At room temperature the ML-estimated lattice constant a of KTlBr$_{3}$ (P6$_{3}$/mmc) is approximately 8.04 Å.